Machine-learning estimates, not calculations

Calculations on FeNi3(110) grown on ErMg(100) with ML-r²SCAN+rVV10 yield a work of separation of 3.6 J/m². With ML-r²SCAN+rVV10, we obtain for Zr3AlN(010) grown on Mo3Ge(100) a work of separation of 4 J/m². With ML-r²SCAN+rVV10, we obtain for Rh(100) grown on cubic CuI(111)B (remark: this method failed a lab check: work of separation) a work of separation of 1.7 J/m². Calculations on TiC(100) grown on Sr4As2O(001) with ML-r²SCAN+rVV10 (remark: this method failed a lab check: work of separation) yield a work of separation of 0.7 J/m². With ML-r²SCAN+rVV10, we obtain for YF3(010) grown on CsF(100) a work of separation of 0.2 J/m². Calculations on YCuO2(11-20) grown on BaPdS2(110) with ML-r²SCAN+rVV10 yield a work of separation of 1.2 J/m². Calculations on Fm-3m LiF(100) on Cmc21 Si2N2O(110) with ML-r²SCAN+rVV10 yield a work of separation of 1 J/m². Calculations on Ta4N5(100) grown on NbAs(101) with ML-r²SCAN+rVV10 yield a work of separation of 2.3 J/m².